Learned estimates of DFT results for real and hypothetical materials (not simulated directly).

Tm₂Ru₃Ge₅(0001) slab [P6̄m2] | ML-r2SCAN | surface energy 1.49 J/m²
Co₃Fe₁₃(100) slab [Amm2] | ML-r2SCAN | surface energy 2.58 J/m²
Sr10LuSi13 [Pmn21], (100) surface | ML-r2SCAN | surface energy 0.70 J/m²
NiPtFeO₄(110) slab [Imma] | ML-r2SCAN | surface energy 1.20 J/m²
Sc₅AlZnAu₆(112̄0) slab [P3̄m1] | ML-r2SCAN+rVV10 | surface energy 1.50 J/m²
Pd4Cu2Ag3 [C2/m], (31-2) surface | ML-r2SCAN | surface energy 1.27 J/m²
TiRhPdGa(001) slab [I4̄m2] | ML-r2SCAN | surface energy 2.08 J/m²
Al₂₄RhN₇(311) slab [Fm3̄m] | ML-r2SCAN | surface energy 1.15 J/m²
Ni₂PtAl₂Ge(101) slab [P4/mmm] | ML-r2SCAN | surface energy 1.26 J/m²
Pu₃BiO(131) slab [Cmcm] | ML-r2SCAN | surface energy 0.80 J/m²
VZr₂O₆(100) slab [P1̄] | ML-r2SCAN+U+rVV10 | surface energy 1.12 J/m²
TiNbRh₂(100) slab [Fm3̄m] | ML-r2SCAN | surface energy 2.19 J/m²
SrGaGe₂(110) slab [Cmcm] | ML-r2SCAN | surface energy 0.56 J/m²
SrGaSbO₅(100) slab [C2/c] | ML-r2SCAN | surface energy 0.99 J/m²
Sc₅Bi₄Se(110) slab [I4/m] | ML-r2SCAN+rVV10 | surface energy 0.82 J/m²
SnTeS₄(0001) slab [P3̄m1] | ML-r2SCAN+rVV10 | surface energy 0.13 J/m²
Co₃NiPd₄(111) slab [P4mm] | ML-r2SCAN | surface energy 1.85 J/m²
NaNb8In [P4/nmm], (112) surface | ML-r2SCAN+rVV10 | surface energy 1.80 J/m²
AgCrZrS₄(110) slab [P2] | ML-r2SCAN | surface energy 0.53 J/m²
Y₂Hf₇Mg₈Sc₂(0001) slab [P3] | ML-r2SCAN | surface energy 1.00 J/m²
PdRu47Ge6 [P-6], (11-20) surface | ML-r2SCAN | surface energy 2.50 J/m²
VWSe₄(112̄0) slab [P3m1] | ML-r2SCAN+D4 | surface energy 1.32 J/m²
BeGaAlSiN4 [I-4], (102) surface | ML-r2SCAN | surface energy 2.58 J/m²
Cs₂Ca₅Ge₃C₄N₆O₄(001) slab [P1] | ML-r2SCAN | surface energy 0.21 J/m²
La₂Mo₆S₉(101) slab [P1̄] | ML-r2SCAN+rVV10 | surface energy 0.83 J/m²
Zn₂Ti₃Ta₂O₁₃(001) slab [P1̄] | ML-r2SCAN | surface energy 0.97 J/m²
tetragonal Sr₂CaWO₆(121) slab | ML-r2SCAN+U+rVV10 | surface energy 1.31 J/m²
Ca₃Cu₃Ga₈(101) slab [Immm] | ML-r2SCAN+rVV10 | surface energy 1.20 J/m²
CsHfBiSe₂S₂(101̄0) slab [P6₂22] | ML-r2SCAN | surface energy 0.24 J/m²
Ba4OCl6 [P63mc], (10-10) surface | ML-r2SCAN+rVV10 | surface energy 0.38 J/m²
CaFeC(001) slab [P4/nmm] | ML-r2SCAN+rVV10 | surface energy 0.70 J/m²
C₂Br₃N₃O(001) slab [P4mm] | ML-r2SCAN | surface energy 0.08 J/m²